W on 4H-SiC(0001) / ML-r2SCAN with HSE06 band edges (remark: this method failed a lab check) / electron Schottky barrier: 1.24 eV
CaAu₅ contact on BeTe(001) / ML-r2SCAN with HSE06 band edges (remark: this method failed a lab check) / electron Schottky barrier: 1.60 eV
ZrRu2 on β-Ga2O3(001) / ML-r2SCAN with HSE06 band edges (remark: this method failed a lab check) / electron Schottky barrier: 0.06 eV
Er₅Si₃ contact on Si(110) / ML-r2SCAN with HSE06 band edges (remark: this method failed a lab check; 4f levels left out) / electron Schottky barrier: 0.36 eV
Hf₄CuSi₄ contact on Si(111) / ML-r2SCAN with HSE06 band edges (remark: this method failed a lab check) / electron Schottky barrier: 0.35 eV
Zr₅Si₃ contact on c-BN(110) / ML-r2SCAN with HSE06 band edges (remark: this method failed a lab check) / electron Schottky barrier: 2.92 eV
Pd₃Sn contact on AlGaN₂(0001̄) / ML-r2SCAN with HSE06 band edges (remark: this method failed a lab check) / electron Schottky barrier: 2.84 eV
HfW₂ contact on ZnTe(001) / ML-r2SCAN with HSE06 band edges (remark: this method failed a lab check) / electron Schottky barrier: 1.28 eV
MgAg contact on Si(110) / ML-r2SCAN with HSE06 band edges (remark: this method failed a lab check) / electron Schottky barrier: 0.58 eV
Er3Si5 on AlN(0001) / ML-r2SCAN with HSE06 band edges (remark: this method failed a lab check; 4f levels left out) / electron Schottky barrier: 2.59 eV
TiIr on Si(111), with segregated Au / ML-r2SCAN with HSE06 band edges (remark: this method failed a lab check) / electron Schottky barrier: 0.45 eV
Al contact on ZnO(101̄0) / ML-r2SCAN with HSE06 band edges (remark: this method failed a lab check) / electron Schottky barrier: -0.45 eV
CuGa₂ contact on GaN(0001) / ML-r2SCAN with HSE06 band edges (remark: this method failed a lab check) / electron Schottky barrier: 1.19 eV
Ti₂N contact on InGaAs₂(110) / ML-r2SCAN with HSE06 band edges (remark: this method failed a lab check) / electron Schottky barrier: -0.14 eV
TiAl₃ contact on Si(001) / ML-r2SCAN with HSE06 band edges (remark: this method failed a lab check) / electron Schottky barrier: 0.30 eV
CaGe contact on diamond(001) / ML-r2SCAN with HSE06 band edges (remark: this method failed a lab check) / electron Schottky barrier: 4.24 eV
Mg₂Er contact on 6H-SiC(0001) / ML-r2SCAN with HSE06 band edges (remark: this method failed a lab check; 4f levels left out) / electron Schottky barrier: 0.98 eV
ScCo contact on H-terminated diamond(111) / ML-r2SCAN with HSE06 band edges (remark: this method failed a lab check) / electron Schottky barrier: 4.16 eV
LaSe on 4H-SiC(0001) / ML-r2SCAN with HSE06 band edges (remark: this method failed a lab check) / electron Schottky barrier: 0.93 eV
V2B3 on AlN(10-10) / ML-r2SCAN with HSE06 band edges (remark: this method failed a lab check) / electron Schottky barrier: 2.68 eV
ScCu₂Ga contact on 3C-SiC(001) / ML-r2SCAN with HSE06 band edges (remark: this method failed a lab check) / electron Schottky barrier: 0.30 eV
LaGe on AlN(10-10) / ML-r2SCAN with HSE06 band edges (remark: this method failed a lab check) / electron Schottky barrier: 2.39 eV
ErSb on diamond(001) / ML-r2SCAN with HSE06 band edges (remark: this method failed a lab check; 4f levels left out) / electron Schottky barrier: 4.38 eV
Cr₃Si contact on AlSb(110) / ML-r2SCAN with HSE06 band edges (remark: this method failed a lab check) / electron Schottky barrier: 0.85 eV
NiB on GaN(000-1) / ML-r2SCAN with HSE06 band edges (remark: this method failed a lab check) / electron Schottky barrier: 0.49 eV
ScIn₃ contact on AlP(001) / ML-r2SCAN with HSE06 band edges (remark: this method failed a lab check) / electron Schottky barrier: 0.32 eV
NbAl₃ contact on AlSb(110) / ML-r2SCAN with HSE06 band edges (remark: this method failed a lab check) / electron Schottky barrier: 0.86 eV
Cu₂As contact on AlGaN₂(0001̄) / ML-r2SCAN with HSE06 band edges (remark: this method failed a lab check) / electron Schottky barrier: 2.82 eV
Nb3Ir on α-Ga2O3(0001) / ML-r2SCAN with HSE06 band edges (remark: this method failed a lab check) / electron Schottky barrier: 0.41 eV
MgRh on AlGaN2(0001) / ML-r2SCAN with HSE06 band edges (remark: this method failed a lab check) / electron Schottky barrier: 1.91 eV
PdCoO₂ contact on β-Ga₂O₃(100) / ML-r2SCAN with HSE06 band edges (remark: this method failed a lab check) / electron Schottky barrier: 2.09 eV
CuGa2 on AlN(10-10) / ML-r2SCAN with HSE06 band edges (remark: this method failed a lab check) / electron Schottky barrier: 2.58 eV